ML-DFT (r2SCAN) gives an Y5Sn3/InP(110) stack a specific interface energy γi of -1.2 J m-2.

ML-DFT (r2SCAN) gives YIr on N-terminated diamond(001) a specific interface energy γi of 1.6 J m-2.

ML-DFT (r2SCAN) gives a VPd2/ZnSe(001) stack a specific interface energy γi of 0.8 J m-2.

ML-DFT (r2SCAN) predicts that MoAl5 on 3C-SiC(001) has a specific interface energy γi of 2.2 J m-2.

ML-DFT (r2SCAN) gives an In/β-Ga2O3(100) stack a specific interface energy γi of 0.7 J m-2.

ML-DFT (r2SCAN) gives a VNi2/InGaP2(001) stack a specific interface energy γi of 0.2 J m-2.

ML-DFT (r2SCAN) predicts that a Ru2Si/AlGaAs2(001) stack has a specific interface energy γi of 1.1 J m-2.

ML-DFT (r2SCAN) predicts that CaAg on diamond(111) has a specific interface energy γi of 3.2 J m-2.